Estimated by a model fitted to DFT

Fd-3m LaRu2(100) on C2/c Bi2Se3O10(100) | ML-predicted r²SCAN+rVV10 (remark: this method failed a lab check: work of separation) | work of separation: 4.71 J/m²
Ir(001)/α-silicon nitride-structured Si3N4(0001) interface | ML-predicted r²SCAN+rVV10 (remark: this method failed its lab check) | work of separation: 2.31 J/m²
cubic Ca(100)/orthorhombic Ru4Si3(001) stack | ML-predicted r²SCAN+rVV10 | work of separation: 2.74 J/m²
R-3c Al2O3(0001) on R-3m Bi2Te2S(0001) | ML-predicted r²SCAN+rVV10 | work of separation: 0.37 J/m²
orthorhombic Cs2Se3(010)/tetragonal SrO2(001) stack | ML-predicted r²SCAN+rVV10 | work of separation: 0.28 J/m²
Cu3Au-type NbIr3(110)/cubic LaSn3(110) stack | ML-predicted r²SCAN+rVV10 | work of separation: 3.7 J/m²
cubic BeSe(110)/orthorhombic CaTiO3(010) stack | ML-predicted r²SCAN+rVV10 | work of separation: 1.09 J/m²
Fd-3m MgSc2S4(110) on P-43m Cu3VS4(110) | ML-predicted r²SCAN+rVV10 | work of separation: 1.35 J/m²